{"formula": "rhombohedral AlCu₃K₂P₃Rb", "sg": "#166", "case": "(022̄1)-oriented surface", "xc": "ML-r²SCAN", "surface formation energy [J/m²]": 0.46}
{"formula": "GaSiO2", "sg": "P21/c", "case": "(10-1) surface", "xc": "ML-r2SCAN+rVV10", "surface formation energy [J/m²]": 0.51}
{"formula": "orthorhombic ordered TiTe₀.₅Se₁.₅", "sg": "#17", "case": "(110)-oriented surface", "xc": "ML-r2SCAN+rVV10", "surface formation energy [J/m²]": 0.41}
{"formula": "YGeO", "sg": "Cmcm", "case": "(130) surface", "xc": "ML-r²SCAN", "surface formation energy [J/m²]": 0.81}